Machine-learning estimates, not calculations

[surrogate r²SCAN+rVV10] rhombohedral CaPdF6(01-12)/aragonite-type LaBO3(011) stack: ideal work of separation (W_sep) = 0.7 J/m²
[surrogate r²SCAN+rVV10] Fd-3m HfMo2(110) on Pm-3m TiRu(111): ideal work of separation (W_sep) = 5.3 J/m²
[surrogate r²SCAN+rVV10] AlB2-type ThNi2(10-10)/pyrite-type PdAs2(111) stack: ideal work of separation (W_sep) = 3.7 J/m²
[surrogate r²SCAN+rVV10] orthorhombic ScSi(111)/rhombohedral CdCN2(01-12) stack (remark: this method failed a lab check: work of separation): ideal work of separation (W_sep) = 1.3 J/m²
[surrogate r²SCAN+rVV10] rhombohedral Bi(01-12)/palmierite-type Ba3V2O8(0001) stack (remark: this method failed a lab check: work of separation): ideal work of separation (W_sep) = 0.3 J/m²
[surrogate r²SCAN+rVV10] tetragonal ZrSiSe(001)/cubic LaMg(100) stack: ideal work of separation (W_sep) = 1.6 J/m²
[surrogate r²SCAN+rVV10] tetragonal TiH2(101)/orthorhombic PtGe(011) stack: ideal work of separation (W_sep) = 1.5 J/m²
[surrogate r²SCAN+rVV10] hexagonal La(0001)/orthorhombic Ca2Sn(100) stack (remark: this method failed a lab check: work of separation): ideal work of separation (W_sep) = 1.2 J/m²
[surrogate r²SCAN+rVV10] orthorhombic Ti9Se2(100)/cubic LaNi2(100) stack: ideal work of separation (W_sep) = 3.4 J/m²
[surrogate r²SCAN+rVV10] tetragonal Cu2ZnSiTe4(110)/rutile CoF2(101) stack: ideal work of separation (W_sep) = 0.5 J/m²
[surrogate r²SCAN+rVV10] D03 LaMg3(111)/bcc Li(110) stack: ideal work of separation (W_sep) = 1.2 J/m²
[surrogate r²SCAN+rVV10] trigonal Ti3O(0001)/monoclinic TiS3(001) stack (remark: this method failed a lab check: work of separation): ideal work of separation (W_sep) = 4.8 J/m²
[surrogate r²SCAN+rVV10] cubic BaSe(100)/cubic PbS(100) stack: ideal work of separation (W_sep) = 0.5 J/m²
[surrogate r²SCAN+rVV10] cubic TiC(100)/cubic Pd13Te3(100) stack: ideal work of separation (W_sep) = 2.1 J/m²
[surrogate r²SCAN+rVV10] Hf(0001) on TiSi2(001) (C49 structure) (remark: this method has passed no lab check, and failed one on pairs that react): separation work = 4.1 J/m²
[surrogate r²SCAN+rVV10] cubic MgAg(110)/tetragonal Ca4As2O(101) stack (remark: this method failed a lab check: work of separation): ideal work of separation (W_sep) = 1 J/m²
[surrogate r²SCAN+rVV10] β-Mo2N(001)/half-Heusler TaRuSb(110) stack (remark: this method failed a lab check: work of separation): ideal work of separation (W_sep) = 3.1 J/m²
[surrogate r²SCAN+rVV10] cubic AcH2(110)/hexagonal InGaO3(11-20) stack (remark: this method failed a lab check: work of separation): ideal work of separation (W_sep) = 2.4 J/m²
[surrogate r²SCAN+rVV10] Cmcm NiB(110) on Pm-3m YPt3(100): ideal work of separation (W_sep) = 3.9 J/m²
[surrogate r²SCAN+rVV10] P63/mmc AlTi4N3(0001) on Cmcm BaPd(111): ideal work of separation (W_sep) = 2.6 J/m²
[surrogate r²SCAN+rVV10] WC-type MoP(10-10)/monoclinic TaSe3(10-1) stack: ideal work of separation (W_sep) = 0.3 J/m²
[surrogate r²SCAN+rVV10] Pbcn V2C(111) on P-3m1 Ni2In3(10-10): ideal work of separation (W_sep) = 3.2 J/m²
[surrogate r²SCAN+rVV10] hexagonal Tm(10-10)/orthorhombic Pt2Ge3(001) stack: ideal work of separation (W_sep) = 3.8 J/m²
[surrogate r²SCAN+rVV10] tetragonal Cr5B3(101)/hexagonal GaN(11-20) stack (remark: this method failed a lab check: work of separation): ideal work of separation (W_sep) = 3.1 J/m²